Rough figures, taken from calculations and perturbed at random.

The approximate r2SCAN+rVV10 with HSE06 band edges functional places the conduction band step from Mo₀.₂₅W₀.₇₅S₂ to MoSTe for the 2D heterostructure MoSTe/Mo₀.₂₅W₀.₇₅S₂ at 0.8 eV.
In the approximate r2SCAN+rVV10 with HSE06 band edges description of the 2D heterostructure BiClTe/In2Se3-tet, the conduction band step from In₂Se₃-tet to BiClTe is -0.45 eV.
In the approximate r2SCAN+rVV10 with HSE06 band edges description of the 2D heterostructure WSSe/PtSeTe, the conduction band step from PtSeTe to WSSe is 0.30 eV.
The approximate r2SCAN+rVV10 with HSE06 band edges data give the conduction band step from HfNCl to MgI₂ for the 2D heterostructure MgI₂/HfNCl as about 1.8 eV.
The approximate r2SCAN+rVV10 with HSE06 band edges value of the conduction band step from ZrS₂ to MoTeS for the 2D heterostructure MoTeS/ZrS₂ is 0.4 eV.
Approximate r2SCAN+rVV10 with HSE06 band edges conduction band step from GeBi₂Te₄ to HfS₂ for the 2D heterostructure HfS₂/GeBi₂Te₄: -0.2 eV.
For antimonene on TeO2, the conduction band step from TeO₂ to antimonene at the approximate r2SCAN+rVV10 with HSE06 band edges level of theory is -0.61 eV.
For the 2D heterostructure PtTeS/MoSe₂, the conduction band step from MoSe₂ to PtTeS at the approximate r2SCAN+rVV10 with HSE06 band edges level of theory is about -1.29 eV.
This section concerns the 2D heterostructure CdPSe₃/PtTeSe, whose conduction band step from PtTeSe to CdPSe₃ in approximate r2SCAN+rVV10 with HSE06 band edges is 0.62 eV.
